Estimated by a model fitted to DFT

When a hexagonal Hf(0001)/orthorhombic Ag2GeO3(010) stack is calculated with ML-predicted r²SCAN+rVV10 (remark: this method failed a lab check: work of separation), the ideal work of separation is 5.06 J/m².
We ran ML-predicted r²SCAN+rVV10 on Pm-3m AuZn(100) on Pnma LaAsTe(001) (remark: this method failed a lab check: work of separation) and found that its ideal work of separation is 1.38 J/m².
When a tetragonal Th2N2Te(102)/rhombohedral Ca2PI(0001) stack is calculated with ML-predicted r²SCAN+rVV10, the ideal work of separation is 0.31 J/m².
We ran ML-predicted r²SCAN+rVV10 on a SiC(110) (F-43m)/cubic Na2Te(110) stack and found that its ideal work of separation is 0.87 J/m².
When an orthorhombic Zr2Se(110)/monoclinic TaSe3(10-2) stack is calculated with ML-predicted r²SCAN+rVV10, the ideal work of separation is 2.74 J/m².
When R-3m GeSb2Te4(0001) on I-42d CaGeN2(110) is calculated with ML-predicted r²SCAN+rVV10, the ideal work of separation is 0.41 J/m².
When P63/mmc Ti2GaN(10-10) on Pmmn CuTe(001) is calculated with ML-predicted r²SCAN+rVV10, the ideal work of separation is 0.78 J/m².
We ran ML-predicted r²SCAN+rVV10 on a cubic Ag(110)/tetragonal SrNb4O6(001) stack and found that its ideal work of separation is 1.26 J/m².